Rough figures, taken from calculations and perturbed at random

approximate HSE06 gives the N interstitial and one Ge atom in place of a host Si atom side by side in Si-I a transition level above valence band (0/-1) of 0.78 eV.
approximate HSE06 gives Mg on Al's site next to Zn on Al's site in wurtzite AlN a transition level above valence band (0/-1) of 1.17 eV.
approximate HSE06 predicts that the C_Al substitutional defect with Ga substituting for Al as its nearest neighbour in α-Al2O3 (remark: C_Al–Ga_Al(-1) has rearranged away from the named sites) has a thermodynamic charge transition level (+1/-1) from the valence band of 4.55 eV.
approximate HSE06 gives a complex of interstitial H and the Hf monovacancy at nearest-neighbour separation in baddeleyite-type HfO2 (remark: the host may rearrange around v_Hf–H_i(+1); the host may rearrange around v_Hf–H_i(0)) a +1/0 charge-state transition energy above the VBM of 1.19 eV.